| Formula | Symmetry | Method | Estimated electronic band gap [eV] |
|---|---|---|---|
| HfSO | P4/nmm, No. 129 | ML-HSE06 | 1.63 |